Predictions of a model fitted to DFT for known or invented materials

We ran ML-r2SCAN+rVV10 on Li3Sb (110) on top of BeO (10-10) (remark: this method failed a lab check) and found that its ideal work of separation is 0.8 J/m².
When the (001) surface of Er3Ru2ZnGe2 (#63) is calculated with ML-r2SCAN, the N adsorption energy (r2SCAN) is -1.6 eV.